Estimated by a model fitted to DFT

HfO2 [Pca21], Li at a Hf site next to an extra, interstitial H atom
functional: ML-predicted HSE06
remark: shallow levels aren't counted
+2/+1 transition level relative to the CBM (downward): 5.58 eV

wurtzite AlN [P63mc], Hf_Al-O_i pair
functional: estimated HSE06
remark: shallow levels aren't counted
ε(+1/-1) above the valence band maximum: 2.43 eV